Values estimated by a neural network for materials that may not exist

SZn in P63mc, No. 186, fluorine atom occupying a sulfur lattice site, in the growth that favours it most by ML-r2SCAN with HSE06 band edges (remark: further charges may be stable) => midgap formation energy 1.01 eV
PSbSr2Zn in Cmc21, No. 36, hydrogen interstitial defect by an ML model of the study of a defect (r2SCAN, against HSE06's band edges) (remark: further charges may be stable) => E_form (mid-gap Fermi level, growth conditions favoring the defect) 0.97 eV
WS2 in P63/mmc, Re on W's site, in the growth that favours it most by ML-r2SCAN+rVV10 with HSE06 band edges (remark: further charges may be stable) => midgap formation energy 0.81 eV
NNbO in C2/m, No. 12, niobium vacancy, in the growth that favours it most by ML-r2SCAN with HSE06 band edges (remark: further charges may be stable) => midgap formation energy 6.50 eV
MgBeSi2P4 in I-4, O on P's site by an ML model of the study of a defect (r2SCAN, against HSE06's band edges) (remark: further charges may be stable) => E_form (mid-gap Fermi level, growth conditions favoring the defect) 2.39 eV
MgTe in Fm-3m, interstitial Mg, in the growth that favours it most by ML-r2SCAN with HSE06 band edges (remark: further charges may be stable) => midgap formation energy 0.70 eV
Hf2N2S in P-3m1, No. 164, carbon atom occupying a sulfur lattice site, in the growth that favours it most by ML-r2SCAN with HSE06 band edges (remark: further charges may be stable) => midgap formation energy 3.79 eV
Ge2P2Sr in P42mc, No. 105, holmium atom occupying a phosphorus lattice site, in the growth that favours it most by ML-r2SCAN with HSE06 band edges (remark: further charges may be stable) => midgap formation energy 3.34 eV
As2Dy in Cc, No. 9, rhodium atom occupying an arsenic lattice site, in the growth that favours it most by ML-r2SCAN with HSE06 band edges (remark: further charges may be stable) => midgap formation energy 1.98 eV
Cu2GaAlO4 in P-3m1, F on O's site, in the growth that favours it most by ML-r2SCAN with HSE06 band edges (remark: further charges may be stable) => midgap formation energy 1.99 eV
Ag2Al2S3Te in C2, No. 5, gallium atom occupying an aluminum lattice site, in the growth that favours it most by ML-r2SCAN with HSE06 band edges (remark: further charges may be stable) => midgap formation energy 0.05 eV
As4Ba3Be3Ca3P6 in P-62m, No. 189, carbon atom occupying a phosphorus lattice site, in the growth that favours it most by ML-r2SCAN with HSE06 band edges (remark: further charges may be stable) => midgap formation energy 2.84 eV
Al7InP8 in Cm, No. 8, phosphorus on the aluminum site, in the growth that favours it most by ML-r2SCAN with HSE06 band edges (remark: further charges may be stable) => midgap formation energy 1.72 eV
In3Sc2Se6Y in C2/m, No. 12, tin atom occupying a scandium lattice site, in the growth that favours it most by ML-r2SCAN+rVV10 with HSE06 band edges (remark: further charges may be stable) => midgap formation energy -0.08 eV
Cu2ZnGeTe3S in Cm, N on S's site, in the growth that favours it most by ML-r2SCAN+rVV10 with HSE06 band edges (remark: further charges may be stable) => midgap formation energy 2.12 eV
CdP2 in P43212, interstitial Pd by an ML model of the study of a defect (r2SCAN, against HSE06's band edges) (remark: further charges may be stable) => E_form (mid-gap Fermi level, growth conditions favoring the defect) 1.50 eV
PbYCuSe3 in Cmcm, N on Se's site, in the growth that favours it most by ML-r2SCAN with HSE06 band edges (remark: further charges may be stable) => midgap formation energy 2.08 eV
alpha-BiNbO4, chlorine interstitial defect by an ML model of the study of a defect (r2SCAN, against HSE06's band edges) (remark: further charges may be stable) => E_form (mid-gap Fermi level, growth conditions favoring the defect) 3.35 eV
Ag2S3Si in Cmc21, No. 36, silicon interstitial, in the growth that favours it most by ML-r2SCAN with HSE06 band edges (remark: further charges may be stable) => midgap formation energy 2.91 eV
CdCu2Se3SiTe in Cm, No. 8, aluminum atom occupying a copper lattice site, in the growth that favours it most by ML-r2SCAN with HSE06 band edges (remark: further charges may be stable) => midgap formation energy 1.78 eV
Be2CdSe3 in Fdd2, No. 43, hydrogen interstitial defect, in the growth that favours it most by ML-r2SCAN with HSE06 band edges (remark: further charges may be stable) => midgap formation energy 2.03 eV
F2Sr2Te in I4/mmm, No. 139, nickel atom occupying a strontium lattice site, in the growth that favours it most by ML-r2SCAN with HSE06 band edges (remark: further charges may be stable) => midgap formation energy 1.67 eV
Ga2P4TiZn in I-42m, No. 121, hydrogen interstitial defect, in the growth that favours it most by ML-r2SCAN with HSE06 band edges (remark: further charges may be stable) => midgap formation energy 1.51 eV
Ba2Y2S5 in P-1, Y on S's site, in the growth that favours it most by ML-r2SCAN with HSE06 band edges (remark: further charges may be stable) => midgap formation energy 1.40 eV
MgThN2 in P3m1, Mg on N's site, in the growth that favours it most by ML-r2SCAN with HSE06 band edges (remark: further charges may be stable) => midgap formation energy 2.91 eV
NaNb3O14Tl4 in R-3m, No. 166, phosphorus interstitial defect by an ML model of the study of a defect (r2SCAN, against HSE06's band edges) (remark: further charges may be stable) => E_form (mid-gap Fermi level, growth conditions favoring the defect) -0.52 eV
Ca2Ga2O5 in Fmmm, Sn on O's site, in the growth that favours it most by ML-r2SCAN with HSE06 band edges (remark: further charges may be stable) => midgap formation energy 3.52 eV
As2Ba2Ge in P21/c, No. 14, selenium atom occupying an arsenic lattice site, in the growth that favours it most by ML-r2SCAN+rVV10 with HSE06 band edges (remark: further charges may be stable) => midgap formation energy 1.07 eV
orthorhombic Bi2O6W in Pca21, No. 29, lead atom occupying a bismuth lattice site, in the growth that favours it most by ML-r2SCAN with HSE06 band edges (remark: further charges may be stable) => midgap formation energy 0.54 eV
Mg3N4Sc2 in P63/mmc, No. 194, hafnium atom occupying a scandium lattice site by an ML model of the study of a defect (r2SCAN, against HSE06's band edges, with one trapped carrier's self-interaction removed) (remark: further charges may be stable) => E_form (mid-gap Fermi level, growth conditions favoring the defect) -0.56 eV
STe2Y2 in R-3m, No. 166, tellurium on the yttrium site, in the growth that favours it most by ML-r2SCAN+rVV10 with HSE06 band edges (remark: further charges may be stable) => midgap formation energy 1.98 eV
Ag2CdSnTe4 in I-42m, No. 121, magnesium interstitial defect by an ML model of the study of a defect (r2SCAN, against HSE06's band edges) (remark: further charges may be stable) => E_form (mid-gap Fermi level, growth conditions favoring the defect) 1.42 eV